Estimated by a model fitted to DFT

ML-predicted r2SCAN+rVV10 predicts that the Ca(001)/Nb-terminated Nb₂AlC(0001) interface (remark: this method has passed no lab check, and failed one on pairs that react) has a separation work of 2.23 J/m2.
ML-predicted r2SCAN+rVV10 gives orthorhombic ZrSi₂(001) on a trigonal La₂O₃(011̄1) substrate (remark: this method failed a lab check: work of separation) an ideal work of separation (W_sep) of 1.42 J/m2.
ML-predicted r2SCAN+rVV10 predicts that cubic TaN(100) on a hexagonal NiSb(101̄1) substrate has an ideal work of separation (W_sep) of 2.4 J/m2.
ML-predicted r2SCAN+rVV10 gives Fm-3m Fe3Al(100) on Fm-3m ThGe(100) an ideal work of separation (W_sep) of 2.81 J/m2.
ML-predicted r2SCAN+rVV10 predicts that Pnma CoB(110) on I41/a SrMoO4(001) (remark: this method failed a lab check: work of separation) has an ideal work of separation (W_sep) of 1.06 J/m2.
ML-predicted r2SCAN+rVV10 predicts that rhombohedral ZnSnO₃(112̄0) on an orthorhombic GdGaO₃(001) substrate has an ideal work of separation (W_sep) of 2.88 J/m2.
ML-predicted r2SCAN+rVV10 predicts that tetragonal NbIr(101) on a hexagonal Er(101̄1) substrate has an ideal work of separation (W_sep) of 3.62 J/m2.
ML-predicted r2SCAN+rVV10 gives tetragonal MnPd(001) on a rhombohedral NaHoS₂(101̄4) substrate (remark: this method failed a lab check: work of separation) an ideal work of separation (W_sep) of 1.94 J/m2.
ML-predicted r2SCAN+rVV10 predicts that I4/mcm Zr2Ni(101) on P6/mmm FeSn(20-21) has an ideal work of separation (W_sep) of 3.28 J/m2.
ML-predicted r2SCAN+rVV10 gives the Na(110)/NbN(001) interface (remark: this method has passed no lab check, and failed one on pairs that react) a separation work of 0.76 J/m2.
ML-predicted r2SCAN+rVV10 gives F-43m InAs(110) on Pna21 BiInO3(010) an ideal work of separation (W_sep) of 1.17 J/m2.
ML-predicted r2SCAN+rVV10 gives Ag(111) on TaSi2(10−11) (C40 structure) (remark: this method has passed no lab check, and failed one on pairs that react) a separation work of 2.29 J/m2.
ML-predicted r2SCAN+rVV10 gives the Y(0001)/LaScO₃(001) interface (remark: this method failed a lab check: a work of adhesion's change between two substrates) a separation work of 1.97 J/m2.
ML-predicted r2SCAN+rVV10 gives cubic MgCu₂(110) on a cubic LaCd(110) substrate an ideal work of separation (W_sep) of 2.38 J/m2.
ML-predicted r2SCAN+rVV10 gives cubic RuAl(111) on a hexagonal Zn(101̄0) substrate an ideal work of separation (W_sep) of 3.86 J/m2.
ML-predicted r2SCAN+rVV10 predicts that orthorhombic Ta₃S₂(010) on a trigonal CaMg₂Bi₂(101̄1) substrate (remark: this method failed a lab check: work of separation) has an ideal work of separation (W_sep) of 0.53 J/m2.
ML-predicted r2SCAN+rVV10 gives tetragonal FePt(100) on an orthorhombic InGaN₂(010) [wurtzite (10-10)] substrate (remark: this method failed a lab check: work of separation) an ideal work of separation (W_sep) of 2.43 J/m2.
ML-predicted r2SCAN+rVV10 gives cubic Ca(111) on a cubic Rh(110) substrate an ideal work of separation (W_sep) of 3.42 J/m2.
ML-predicted r2SCAN+rVV10 gives cubic Mo₃Si(110) on a cubic ZnSe(110) substrate (remark: this method failed a lab check: work of separation) an ideal work of separation (W_sep) of 2.21 J/m2.
ML-predicted r2SCAN+rVV10 predicts that orthorhombic Cu₃Sn(100) on a hexagonal GaS(0001) substrate (remark: this method failed a lab check: work of separation) has an ideal work of separation (W_sep) of 0.28 J/m2.
ML-predicted r2SCAN+rVV10 predicts that tetragonal BaHI(001) on a tetragonal AgAlTe₂(101) substrate has an ideal work of separation (W_sep) of 0.17 J/m2.
ML-predicted r2SCAN+rVV10 predicts that cubic Nb₃Sn(100) on a hexagonal ZnO(101̄0) substrate (remark: this method failed a lab check: work of separation) has an ideal work of separation (W_sep) of 2.44 J/m2.
ML-predicted r2SCAN+rVV10 predicts that orthorhombic BaCl₂(001) on a hexagonal BeO(0001)A substrate has an ideal work of separation (W_sep) of 0.63 J/m2.
ML-predicted r2SCAN+rVV10 gives orthorhombic NdRhO₃(100) on an orthorhombic BaSiN₂(010) substrate an ideal work of separation (W_sep) of 1.17 J/m2.